Estimated by a model fitted to DFT

{"compound": "orthorhombic Nb5B6(010)/hexagonal NbB2(0001)", "method": "ML-r2SCAN+rVV10", "ideal work of separation [J/m²]": 5.1}
{"compound": "monoclinic Pt5Se4(001)/tetragonal V5Si3(110)", "method": "ML-r2SCAN+rVV10", "ideal work of separation [J/m²]": 2.9}
{"compound": "zinc-blende ZnTe(110)/orthorhombic Sr2In2O5(100)", "method": "ML-r2SCAN+rVV10", "ideal work of separation [J/m²]": 1.7}
{"compound": "P63/mmc MoTe2(0001) on P63mc CdS(10-10)", "method": "ML-r2SCAN+rVV10", "ideal work of separation [J/m²]": 0.3}